Surrogate-model predictions

When the (Cu_Hf–Ca_Hf) defect complex in m-HfO2 is calculated with surrogate DFT-HSE06, the Eb (positive = bound) for Ca_Hf′′ + Cu_Hf^{×} -> (Ca_Hf-Cu_Hf)′′ is 1.09 eV.